Task: estimate the ML-r2SCAN+U result for the (010) surface of ZrTaO4 (C2/m).
Answer: isotropic surface stress f (tensile positive) 1.71 N/m

Q: What does ML-DFT-r2SCAN give for the YMg3P3 (11-20) surface (P-31m)?
A: The isotropic surface stress f (tensile positive) is 0.35 N/m.

Task: estimate the ML-DFT-r2SCAN result for the MgSbAsPb6O15 (3-1-21) surface (P-31c).
Answer: isotropic surface stress f (tensile positive) 0.41 N/m

Task: estimate the ML-DFT-r2SCAN result for the BaYSn3 (110) surface (Cmce).
Answer: isotropic surface stress f (tensile positive) 0.50 N/m

Q: What does ML-DFT-r2SCAN give for the Ca2FeN2 (221) surface (C2/m)?
A: The isotropic surface stress f (tensile positive) is 0.98 N/m.

Task: estimate the ML-DFT-r2SCAN result for the (102) surface plane of TeO3 (tellurium(VI) oxide) (P4/nmm).
Answer: isotropic surface stress f (tensile positive) 0.26 N/m

Task: estimate the ML-DFT-r2SCAN result for the PdPt3Ag2 (0001) surface (P-3m1).
Answer: isotropic surface stress f (tensile positive) 2.34 N/m

Q: What does ML-DFT-r2SCAN give for the TaCr2Ni6 (110) surface (C2/m)?
A: The isotropic surface stress f (tensile positive) is 1.70 N/m.

Q: What does ML-DFT-r2SCAN give for the (01-12) surface plane of LiTaF6 (lithium hexafluorotantalate) (R-3)?
A: The isotropic surface stress f (tensile positive) is 0.14 N/m.

Q: What does ML-DFT-r2SCAN give for the (101) surface of PO2 (Pnma)?
A: The isotropic surface stress f (tensile positive) is 0.03 N/m.

Q: What does ML-DFT-r2SCAN give for the YTe2 (001) surface (P21/c)?
A: The isotropic surface stress f (tensile positive) is 0.64 N/m.

Task: estimate the ML-DFT-r2SCAN result for the La7CrPd7Se8 (100) surface (P213).
Answer: isotropic surface stress f (tensile positive) 0.54 N/m

Q: What does ML-DFT-r2SCAN give for the (001) surface of Ca3In2Ge (Cmcm)?
A: The isotropic surface stress f (tensile positive) is 0.58 N/m.

Q: What does ML-DFT-r2SCAN give for the AcAg2Ge2 (001) surface (I4/mmm)?
A: The isotropic surface stress f (tensile positive) is 0.36 N/m.

Task: estimate the ML-DFT-r2SCAN result for the Ba2La(CO3)3Cl (013) surface (P21/m).
Answer: isotropic surface stress f (tensile positive) 0.53 N/m

Task: estimate the ML-r2SCAN+rVV10 result for the (210) surface of Ca3LaP3 (P213).
Answer: isotropic surface stress f (tensile positive) -0.06 N/m

Task: estimate the ML-DFT-r2SCAN result for the HfPdPt6 (103) surface (P4/mmm).
Answer: isotropic surface stress f (tensile positive) 3.18 N/m

Task: estimate the ML-DFT-r2SCAN result for the (110) surface of MgAg3 (Pm-3m).
Answer: isotropic surface stress f (tensile positive) 0.88 N/m

Q: What does ML-DFT-r2SCAN give for the (103) surface of AuSn4 (I41/a)?
A: The isotropic surface stress f (tensile positive) is 0.61 N/m.

Task: estimate the ML-r2SCAN+U result for the FeHfF6 (110) surface (P-1).
Answer: isotropic surface stress f (tensile positive) 0.18 N/m

Task: estimate the ML-DFT-r2SCAN result for the (100) surface of NiWO4 (P2/c).
Answer: isotropic surface stress f (tensile positive) -0.68 N/m

Q: What does ML-DFT-r2SCAN give for the ReAu6 (111) surface (Cmcm)?
A: The isotropic surface stress f (tensile positive) is 2.27 N/m.

Task: estimate the ML-DFT-r2SCAN result for the (110) surface plane of Li4SiO4 (tetralithium silicate) (P42/n).
Answer: isotropic surface stress f (tensile positive) -0.21 N/m

Q: What does ML-r2SCAN+U give for the (01-12) surface of Rb2Nb6VCl18 (R-3)?
A: The isotropic surface stress f (tensile positive) is 0.09 N/m.

Q: What does ML-DFT-r2SCAN give for the (001) surface of NdW2Si2 (I4/mmm)?
A: The isotropic surface stress f (tensile positive) is 1.34 N/m.

Task: estimate the ML-DFT-r2SCAN result for the RhGa (110) surface (Pm-3m).
Answer: isotropic surface stress f (tensile positive) 4.35 N/m

Task: estimate the ML-r2SCAN+rVV10 result for the K2PoCl6 (110) surface (Fm-3m).
Answer: isotropic surface stress f (tensile positive) -0.05 N/m

Q: What does ML-DFT-r2SCAN give for the ordered Hf0.75Ti0.25Sb (0001) surface (R-3m)?
A: The isotropic surface stress f (tensile positive) is 1.05 N/m.

Task: estimate the ML-DFT-r2SCAN result for the Pt3Bi4 (111) surface (C2/m).
Answer: isotropic surface stress f (tensile positive) 0.71 N/m

Task: estimate the ML-DFT-r2SCAN result for the TmMn4Al (111) surface (F-43m).
Answer: isotropic surface stress f (tensile positive) 0.56 N/m

Q: What does ML-DFT-r2SCAN give for the AcSi2 (101) surface (P42/mmc)?
A: The isotropic surface stress f (tensile positive) is 0.90 N/m.

Task: estimate the ML-DFT-r2SCAN result for the (121) surface of HoAu4 (I4/m).
Answer: isotropic surface stress f (tensile positive) 2.12 N/m